Approximate values: calculated results with some random noise added.

We report the approximate HSE06 with spin–orbit coupling ΔE$_{seg}$ (bulk reference) for aluminum replacing silicon at site 1 (surrounded by 1 Ti and 4 Si) in atomic plane 1 of sample 23 of an amorphous Ti$_{0.50}$Si$_{0.50}$ contact on silicon as about -1.36 eV.
The energy relative to the main interface site (As site, third atomic layer of In$_{0.5}$Ga$_{0.5}$As) that approximate r²SCAN assigns to phosphorus occupying the arsenic site at the boundary between the In$_{0.5}$Al$_{0.5}$As layer and the underlying In$_{0.5}$Ga$_{0.5}$As(001) (1.44×10¹⁴ cm⁻²) is about 0.09 eV.
Q: What is the approximate r2SCAN with HSE06 band edges hole barrier height for crystalline Rh/amorphous HfO$_{2}$ (remark: a learned potential made the glass; doubtful)? A: about 3.20 eV.
Here the work of separation W$_{sep}$ without relaxation for PbPt/amorphous HfO$_{2}$ (remark: a learned potential made the glass) is given by approximate r²SCAN as 0.06 J/m2.
Density functional theory with approximate PBE0 puts the (0/-) level relative to the valence band maximum for a Ti$_{Al}$ center in AlN (aluminum nitride) at about 5.65 eV.
Using approximate r²SCAN, we find that the [0 0 1] migration barrier for interstitial aluminum (Al$_{i}$) diffusion in α-quartz GeO$_{2}$ (P3$_{1}$21, +3 charge state) is about 0.4 eV.
With the approximate HSE functional, the impurity segregation energy (interface minus bulk GaAs) for Li (interstitial) at the boundary between the GaAs layer and the underlying Ge(001) (1.55×10¹⁴ cm⁻²) works out to -0.25 eV.
For the ideal work of separation (unrelaxed) for the TiN(100)/1L BiOBr contact, the approximate r2SCAN+rVV10 value is 0.55 J/m2.
Approximate r²SCAN | niobium-vacancy-assisted migration of niobium-site indium in Nb | solute-vacancy binding energy (positive when binding is favorable) | about 0.34 eV
System: the W$_{Hf}$–Sr$_{Hf}$ center in HfZrO$_{4}$ (hafnium zirconium oxide) (Pc, atomically ordered alloy); functional: approximate HSE; E$_{b}$ (neutral defects, positive = bound): 5.45 eV.
